Estimates from a network trained on simulations for possibly hypothetical materials (not calculations):

With ML-r²SCAN, we obtain for FePt₂SmSnTb in R3m, No. 160 a shear modulus of 38.5 GPa.

With ML-r²SCAN with HSE06's shift, we obtain for amorphous Mg58La42 oxynitride with 34% N (remark: a learned potential made the glass; this method failed a lab check) an estimated Tauc gap of 2.95 eV.